# Properties predicted by machine learning for real and hypothetical materials

ML-r2SCAN+rVV10 with HSE06 band edges gives monolayer MoSSe (Se side down) on Pb(100) (remark: this method failed a lab check) an n-type Schottky barrier height of 0.64 eV.

ML-r2SCAN meta-GGA predicts that a neutral vacancy on the Pd sublattice in Ag5 Pd2 Sb1 (I4/mcm, no. 140) (Pd-rich) has a ΔE_f of 0.82 eV.

ML-r2SCAN+rVV10 predicts that the (001) C2 Sr1 Ta1 surface (P2₁/m, no. 11) has a work function of 2.75 eV.

ML-r2SCAN+rVV10 with HSE06 band edges predicts that Cu substituting for Cd in Cd1 In1 P1 S1 (R3m, no. 160) (remark: further charges may be stable) has a (+/0) thermodynamic transition level above the valence band edge of 0.03 eV.